Task: estimate the ML-r²SCAN result for Mg31ZnSe32 [R3, #146].
Answer: vibrational free energy (298 K) -18 meV/atom

Q: What does ML-r²SCAN give for Mg10Ni3Sn9Ru6 [P-3m1]?
A: The vibrational free energy (298 K) is -19 meV/atom.

Q: What does ML-r²SCAN give for Ba2Ga2O5 [Ima2]?
A: The vibrational free energy (298 K) is 16 meV/atom.

Task: estimate the ML-r²SCAN result for potassium hexafluorovanadate(V) (KVF6) [R-3m, #166].
Answer: vibrational free energy (298 K) 10 meV/atom

Task: estimate the ML-r2SCAN+U result for NiV(PO4)2 [P2_1/m, #11].
Answer: vibrational free energy (298 K) 75 meV/atom

Q: What does ML-r²SCAN give for La2HfO4 [I4/mmm, #139]?
A: The vibrational free energy (298 K) is 8 meV/atom.

Q: What does ML-r2SCAN+rVV10 give for iron ditelluride (FeTe2) [Pa-3, #205]?
A: The vibrational free energy (298 K) is -34 meV/atom.

Q: What does ML-r²SCAN give for SrTm2O4 [Pnma]?
A: The vibrational free energy (298 K) is 19 meV/atom.

Q: What does ML-r²SCAN give for copper cadmium germanium selenide (Cu2CdGeSe4) [I-42m, #121]?
A: The vibrational free energy (298 K) is -39 meV/atom.

Task: estimate the ML-r2SCAN+rVV10 result for Ge3Bi2O9 [P6_3/m, #176].
Answer: vibrational free energy (298 K) 32 meV/atom

Q: What does ML-r²SCAN give for Mo3P2O7 [Imma, #74]?
A: The vibrational free energy (298 K) is 58 meV/atom.

Task: estimate the ML-r²SCAN result for BaGeTeO6 [P312].
Answer: vibrational free energy (298 K) 44 meV/atom

Q: What does ML-r²SCAN give for Ba3TiAm2O9 [P-3m1, #164]?
A: The vibrational free energy (298 K) is 8 meV/atom.

Task: estimate the ML-r²SCAN result for Mg2CdZnS4 [I-42m, #121].
Answer: vibrational free energy (298 K) -3 meV/atom

Task: estimate the ML-r²SCAN result for Ca2Bi2O2Se3 [C2/m, #12].
Answer: vibrational free energy (298 K) -27 meV/atom

Q: What does ML-r²SCAN give for Ra3CaIrO6 [R-3c, #167]?
A: The vibrational free energy (298 K) is 4 meV/atom.

Q: What does ML-r²SCAN give for SrAlGeH [C2/c, #15]?
A: The vibrational free energy (298 K) is 31 meV/atom.

Task: estimate the ML-r2SCAN+U result for FeNbWO6 [P4_2nm, #102].
Answer: vibrational free energy (298 K) 41 meV/atom

Q: What does ML-r2SCAN+U give for CeOBr [R3]?
A: The vibrational free energy (298 K) is -19 meV/atom.

Q: What does ML-r2SCAN+rVV10 give for C4H10SeSn [P2_1/c, #14]?
A: The vibrational free energy (298 K) is 190 meV/atom.

Task: estimate the ML-r²SCAN result for ZnGa2Se2O2 [C2].
Answer: vibrational free energy (298 K) 4 meV/atom

Task: estimate the ML-r²SCAN result for Ag2CoSnSe2S2 [C2].
Answer: vibrational free energy (298 K) -42 meV/atom

Task: estimate the ML-r²SCAN result for ordered Mg0.125Zn0.875O [P3m1, #156].
Answer: vibrational free energy (298 K) 31 meV/atom

Task: estimate the ML-r²SCAN result for CaZnSbF [P-4, #81].
Answer: vibrational free energy (298 K) -30 meV/atom